Ni43Nb33Ta13Co11 glass | ML-r2SCAN (remark: a learned potential made the glass) | avg. bond length 2.720 Å